Machine-learning estimates, not calculations

With estimated HSE06, we obtain for Ni atom at an interstitial site in the +1 charge state in germanium a migration energy of 0.13 eV. Calculations on Ge atom at an interstitial site with charge +4 in CaF2 (fluorite-type) with ML-r2SCAN yield a migration energy of 2.5 eV. With ML-r2SCAN, we obtain for the interstitial Co atom in the +2 charge state in Ga2O3 (C2/m) (β-phase) a diffusion barrier of 0.37 eV. With ML-HSE06, we obtain for I_i carrying total charge +1 in GaAs (zinc-blende) an activation energy for migration of 1.23 eV. Calculations on Si atom at an interstitial site in charge state 0 in BAs (F-43m) (zinc-blende) with ML-predicted r2SCAN yield a migration barrier of 1.18 eV. With ML-HSE06, we obtain for interstitial P carrying total charge -1 in ZnTe (F-43m) (zinc-blende) a hopping barrier for long-range diffusion of 0.84 eV. With surrogate HSE06, we obtain for vacancy-assisted Ta on Be sites (with V_Be) with charge -1 in wurtzite BeO an energy barrier for diffusion (excluding formation) of 2.48 eV. Calculations on Mo migration by the interstitial mechanism in SiC (F-43m) (3C, charge +3) with ML-estimated r2SCAN yield a migration barrier of 2.75 eV. Calculations on S_O–V_O pair [+2] in GeO2 (rutile) with surrogate r2SCAN yield a rate-limiting migration barrier of 2.51 eV. Calculations on Si_i, q = +4 in zinc-blende CdTe with ML-estimated HSE06 yield a hopping barrier for long-range diffusion of 1.35 eV. Calculations on the -1 state of Sb on interstitial sites in rhombohedral LaAlO3 with ML-estimated r2SCAN yield a diffusion barrier of 0.9 eV. With ML-estimated r2SCAN, we obtain for Br migration by the interstitial mechanism in Sc2O3 (Ia-3) (bixbyite, charge -1) a migration enthalpy of 1.65 eV. Calculations on mobile interstitial Ge carrying total charge 0 in YF3 (Pnma) (orthorhombic) with estimated r2SCAN yield a kinetic barrier to long-range diffusion of 0.73 eV. Calculations on the As interstitial with charge -1 in garnet Y3Al5O12 with ML-estimated r2SCAN yield a diffusion barrier of 0.71 eV. With ML-predicted r2SCAN, we obtain for interstitial Ga with charge -1 in monoclinic ZrO2 a kinetic barrier to long-range diffusion of 2.05 eV. With surrogate r2SCAN, we obtain for the 0 state of N-site O with an adjacent N vacancy in AlN (P63mc) (wurtzite) a migration energy of 4.95 eV.